# A fitted model's guesses for possibly hypothetical materials (not calculations)

cubic CoSi(100) on an ε-GaSe(0001) substrate by ML-r2SCAN+rVV10 with HSE06 band edges (remark: this method failed a lab check) -> n-type barrier height 0.4 eV
Sr0.5Ca0.5SnO3/SrZr0.75Ti0.25O3 on BaTiO3(001) by an ML model of a dielectric-dependent hybrid + SOC (remark: this method failed a lab check) -> valence band step from SrZr₀.₇₅Ti₀.₂₅O₃ to Sr₀.₅Ca₀.₅SnO₃ -0.4 eV
ZnSr₂Gd₂ in P4/mbm by ML-r²SCAN -> compression modulus 26 GPa
Pt₃Ru₄Co₂Lu₃ in Pmn2₁ by ML-r²SCAN -> formation enthalpy -0.5 eV atom⁻¹
CaYSn2 in P4/mmm, (110) surface by ML-r²SCAN -> WF 3.4 eV
amorphous Ti60W33Pb7 oxide by ML-r2SCAN with HSE06's shift (remark: a learned potential made the glass; this method failed a lab check) -> estimated E_g (Tauc) 3.9 eV
I4/mcm Pt3Ge(211) on P21/c As2S3(010) by ML-r2SCAN+rVV10 with HSE06 band edges (remark: this method failed a lab check) -> n-type barrier height 1.4 eV
melt-quenched amorphous Fe₇₈Nb₁₂Si₅B₅ by ML-r²SCAN (remark: a learned potential made the glass; the modulus is about 15% above a fully relaxed glass's) -> modulus of elasticity in tension 146 GPa
Ba2BiAlTe5 in Cmc21 by ML-r2SCAN and r2SCAN+rVV10 -> total (electronic + ionic) dielectric constant 21
Ge/Si0.78125Ge0.21875 on Ge0.9Sn0.1(001) by ML-HSE06 + SOC (remark: this method failed a lab check) -> conduction band step from Ge to Si₀.₇₈₁₂₅Ge₀.₂₁₈₇₅ -0.5 eV
LiCrGeO4 in P4322, at 300 K by ML-r2SCAN+U -> isotopically pure lattice thermal conductivity 26 W/m·K
RhMgLiSi in F-43m by ML-r²SCAN -> plasma energy ħω_p 7.0 eV
distrontium iridium tetroxide (Sr₂IrO₄) in P-62m, neutral oxygen monovacancy, μ_O at the O-rich limit by ML-r²SCAN -> ΔE_f 3.4 eV
PtAsSe₆ in P-6 by ML-r2SCAN+rVV10 -> formation enthalpy -0.1 eV atom⁻¹
ZrO2 in C2/m, Cl on O's site, in the growth that favours it most by ML-r2SCAN with HSE06 band edges (remark: further charges may be stable) -> defect formation energy E^f for a mid-gap Fermi level -0.3 eV
AgIr₆Ti in P4/mmm by ML-r²SCAN -> plasma energy ħω_p 5.3 eV